amorphous Au72Ta28 oxynitride with 22% N | ML-r2SCAN meta-GGA (remark: a learned potential made the glass) | estimated band gap including tail states 2.0 eV
amorphous Sb16Ga11Se73 | ML-r2SCAN+D3 (remark: a learned potential made the glass) | estimated band gap (tail states excluded) 1.1 eV
amorphous La44Si33Ta23 oxynitride with 34% N | ML-r2SCAN meta-GGA (remark: a learned potential made the glass) | estimated band gap including tail states 3.0 eV
amorphous Ge26Sb15Te33Se26 | ML-HSE06 hybrid DFT (remark: a learned potential made the glass) | estimated band gap (tail states excluded) 1.5 eV
amorphous Ga13Si6Se54Te27 | ML-HSE06 hybrid DFT (remark: a learned potential made the glass) | estimated band gap (tail states excluded) 1.6 eV
amorphous Si39Sb27S21As13 | ML-r2SCAN+D3 (remark: a learned potential made the glass) | estimated band gap (tail states excluded) 1.4 eV
amorphous Y37Si35La28 oxide | ML-HSE06 hybrid DFT (remark: a learned potential made the glass) | estimated band gap including tail states 5.5 eV
amorphous S51Y49 oxynitride with 12% N | ML-HSE06 hybrid DFT (remark: a learned potential made the glass) | estimated band gap including tail states 4.8 eV
amorphous SiO2-La2O3-Al2O3 (molar ratio 55.1:26.8:18.1) | ML-r2SCAN meta-GGA (remark: a learned potential made the glass) | estimated band gap including tail states 4.4 eV
amorphous Se61Ga23Ge16 | ML-HSE06 hybrid DFT (remark: a learned potential made the glass) | estimated band gap (tail states excluded) 2.3 eV
amorphous SiO2-La2O3-TiO2-Y2O3 (molar ratio 63.5:13.5:18.8:4.1) | ML-HSE06 hybrid DFT (remark: a learned potential made the glass) | estimated band gap including tail states 4.9 eV
amorphous Si0.91Y0.05Mg0.04O1.74N0.13 | ML-HSE06 hybrid DFT (remark: a learned potential made the glass) | estimated band gap including tail states 5.2 eV
amorphous Te84Si11Ga5 | ML-HSE06 hybrid DFT (remark: a learned potential made the glass) | estimated band gap (tail states excluded) 1.3 eV
amorphous Te36Se23Al23Sb18 | ML-r2SCAN+D3 (remark: a learned potential made the glass) | estimated band gap (tail states excluded) 1.5 eV
amorphous Se44Ge28Si23S5 | ML-r2SCAN+D3 (remark: a learned potential made the glass) | estimated band gap (tail states excluded) 1.6 eV
amorphous SiO2-Y2O3-MgO (molar ratio 53.9:19.8:26.3) | ML-r2SCAN meta-GGA (remark: a learned potential made the glass) | estimated band gap including tail states 4.5 eV
amorphous Sb94La6 oxynitride with 16% N | ML-HSE06 hybrid DFT (remark: a learned potential made the glass) | estimated band gap including tail states 2.9 eV
amorphous Ge50S29Si11Se6Ga4 | ML-r2SCAN+D3 (remark: a learned potential made the glass) | estimated band gap (tail states excluded) 1.4 eV
amorphous Se32S28Sb20As20 | ML-HSE06 hybrid DFT (remark: a learned potential made the glass) | estimated band gap (tail states excluded) 2.1 eV
amorphous SiO2-Sc2O3-MgO (molar ratio 72.1:9.3:18.6) | ML-HSE06 hybrid DFT (remark: a learned potential made the glass) | estimated band gap including tail states 5.6 eV
amorphous Si0.68Y0.19La0.13O0.92N0.61 | ML-r2SCAN meta-GGA (remark: a learned potential made the glass) | estimated band gap including tail states 3.4 eV
amorphous Se68Si26Ge6 | ML-r2SCAN+D3 (remark: a learned potential made the glass) | estimated band gap (tail states excluded) 2.2 eV
amorphous Si0.56La0.44O1.38N0.26 | ML-HSE06 hybrid DFT (remark: a learned potential made the glass) | estimated band gap including tail states 4.7 eV
amorphous Ge33As29Si16Se12Ga10 | ML-r2SCAN+D3 (remark: a learned potential made the glass) | estimated band gap (tail states excluded) 1.4 eV